Task: estimate the ML-r2SCAN meta-GGA result for Zr2Ge3 (space group Imma).
Answer: resistivity ρ at 300 K 40.2 uOhm cm

Task: estimate the ML-r2SCAN+rVV10 result for Cs₂SrZn₂Se₄ (space group C2/m, No. 12).
Answer: conduction-band effective mass 0.28 m0

Task: estimate the ML-r2SCAN meta-GGA result for SrLu₃AlSiO₉ (space group P2₁/c, No. 14).
Answer: optical dielectric constant 3.43

Q: What does ML-r2SCAN meta-GGA give for a (010)-oriented surface of U₂O₂Cl₅ (space group Cmmm, No. 65)?
A: The surface formation energy is 0.08 J m⁻².

Task: estimate the ML-r2SCAN+rVV10 result for EuSeO₄ (space group Cmcm, No. 63).
Answer: predicted band-gap energy 0.00 eV

Q: What does ML-r2SCAN+rVV10 give for Pnma Sb2S3(100) on R-3m Bi2Te3(0001) (remark: this method failed a lab check)?
A: The work of separation is 0.24 J m⁻².

Q: What does ML-r2SCAN+rVV10 with HSE06 band edges give for a B2 SmRh(110)/hexagonal MgTe(112̄0) Schottky contact (remark: this method failed a lab check; 4f levels left out)?
A: The n-type barrier height is 1.03 eV.

Q: What does ML-r2SCAN and r2SCAN+rVV10 give for Cs₃Y₂BiSe₆ (space group C2/m, No. 12)?
A: The optical dielectric constant is 5.75.